formula & symmetry & system & functional & workfunction [eV] \\
\hline
Hf2CoTl & P4/mmm & (102) surface & ML-r²SCAN & 4.2 \\